Predictions of a model fitted to DFT for real and hypothetical materials.

Crystal & Symmetry & Method & IIR of the strongest band [km/mol] \\
\hline
orthorhombic Na5BaI7 & Cmcm & ML-r²SCAN+rVV10 and r²SCAN & 267 \\